Estimated by a model fitted to DFT

CuAu-I ordered InGaAs2 (space group P-4m2), N on As's site next to Zr on In's site, an ordered alloy / surrogate hybrid DFT (HSE06) (remark: shallow levels aren't counted) / (+/−) charge transition level above the VBM 0.61 eV
anatase TiO2, migration of the Si_O–V_O pair, net charge 0 / estimated DFT (r2SCAN) / migration barrier 2.29 eV